The (311) surface of CeRh2 in Fd-3m was studied in ML-RPBE, where its adsorption energy of H by RPBE equals -0.65 eV.
Within ML-DFT-r2SCAN, AlSb in P63mc (remark: without LO-TO splitting) is found to have a highest zone-center phonon frequency of 330 cm⁻¹.